Machine-learning estimates, not calculations

ML-estimated r2SCAN+rVV10 predicts that P63/mmc Lu(0001) on P42/mnm CrO2(100) has a work of separation of 4.34 J/m². ML-estimated r2SCAN+rVV10 gives a Pmn2₁ Ag₃AsS₄(010)/R3̄m Ca₂PI(0001) junction a work of separation of 0.24 J/m².